Estimates for ideal, clean interfaces

compound, functional, remark, W_sep [J/m²]
R-3m PdCoO2(01-12) on R-3m LiPb(01-12), surrogate r²SCAN+rVV10, -, 1.92
hexagonal ScB2(0001) deposited on cubic K2SiF6(111), surrogate r²SCAN+rVV10, this method failed a lab check: work of separation, 0.29
film of Cu3Au(111) on Hf-terminated HfB2(0001), surrogate r²SCAN+rVV10, "this method has passed no lab check, and failed one on pairs that react", 4.21
tetragonal CdAs2(100) deposited on cubic ThO2(111), surrogate r²SCAN+rVV10, -, 0.48
monoclinic ZnWO4(010) deposited on cubic CaO(100), surrogate r²SCAN+rVV10, -, 1.05
orthorhombic CuSe2(010) deposited on orthorhombic V2C(010), surrogate r²SCAN+rVV10, -, 2.88
hexagonal TiSe(10-10) deposited on monoclinic In2Ge2O7(010), surrogate r²SCAN+rVV10, this method failed a lab check: work of separation, 1.47
Co(0001) on LiCl(001) (rock salt structure), surrogate r²SCAN+rVV10, this method failed a lab check: a work of adhesion's change between two substrates, 0.4
orthorhombic TlAgTe(100) deposited on rhombohedral Sr3P2O8(0001), surrogate r²SCAN+rVV10, -, 0.41
tetragonal Ba3In2O6(001) deposited on tetragonal TbPO4(110), surrogate r²SCAN+rVV10, -, 0.75
cubic Mo3Ga(110) deposited on hexagonal YCu5(10-10), surrogate r²SCAN+rVV10, -, 3.66
cubic BaS(100) deposited on tetragonal Cu2HgSiTe4(001), surrogate r²SCAN+rVV10, -, 0.69
cubic Ir(100) deposited on hexagonal GaN(10-10), surrogate r²SCAN+rVV10, this method failed a lab check: work of separation, 3.07
cubic PdGa(110) deposited on cubic RhSi(100), surrogate r²SCAN+rVV10, -, 2.69
hexagonal Mg(10-10) deposited on hexagonal PbI2(0001) [4H polytype], surrogate r²SCAN+rVV10, this method failed a lab check: work of separation, 0.2
Cmcm VB(001) on P4/mmm MnPt(101), surrogate r²SCAN+rVV10, -, 4.2